Estimated by a model fitted to DFT

Q: What does ML-estimated HSE06 give for migration of interstitial Bi in ZnS in F-43m (zinc-blende, charge +1)?
A: The diffusion barrier is 0.96 eV.

Task: estimate the ML-predicted HSE06 result for the nearest-neighbour configuration of a single Y atom replacing Zn and a single P atom replacing Zn in zinc-blende ZnSe in F-43m.
Answer: binding energy of the +2 complex -0.07 eV

Task: estimate the ML-r2SCAN result for diffusing Ca interstitials with charge +2 in GaP (zinc-blende).
Answer: migration barrier 1.44 eV

Task: estimate the ML-HSE06 result for Ti atom at an interstitial site in the +1 charge state in SnO2 (rutile).
Answer: long-range migration barrier 1.17 eV

Q: What does surrogate HSE06 give for Li on Hf's site next to interstitial Ni in monoclinic HfO2?
A: The binding energy for all-neutral constituents is 5.9 eV.

Q: What does surrogate HSE06 give for a complex of Co replacing a Si atom and a Na_i interstitial in 4H-SiC in P63mc (remark: shallow levels aren't counted)?
A: The transition level above valence band (+1/0) is 0.67 eV.

Q: What does ML-HSE06 give for C on Ga's site next to interstitial Na in β-Ga2O3?
A: The energy gain upon C_Ga(+2) + Na_i(+1) → C_Ga–Na_i(+3) is -0.05 eV.

Q: What does ML-HSE06 give for the nearest-neighbour pair of interstitial Co and O at an interstitial site in wurtzite GaN?
A: The binding energy for Co_i(+2) + O_i(+1) → Co_i–O_i(+3) is 0.48 eV.

Task: estimate the ML-DFT-HSE06 result for a defect pair of interstitial O and interstitial vanadium in diamond cubic Si.
Answer: association energy ((O_i-vanadium_i)[+2] from O_i[0] + vanadium_i[+2], energy released on pairing) 0.58 eV

Task: estimate the ML-estimated HSE06 result for the 1NN complex of Hf occupying one Sr site with C occupying one Sr site in tetragonal SrTiO3.
Answer: binding energy associated with C_Sr(0) + Hf_Sr(+2) → C_Sr–Hf_Sr(+2) 0.52 eV

Task: estimate the ML-estimated HSE06 result for Sb migration by the vacancy mechanism in C in Fd-3m (diamond-cubic, on C's site, paired with a vacancy of C, charge -2).
Answer: energy barrier for diffusion (excluding formation) 9.66 eV

Task: estimate the ML-estimated HSE06 result for a complex of substitutional Be on the Ga sublattice and a Na_i interstitial in crystalline InGaZnO4, with Ga and Zn ordered in rows.
Answer: fixed-charge binding energy (q = +1) 0.37 eV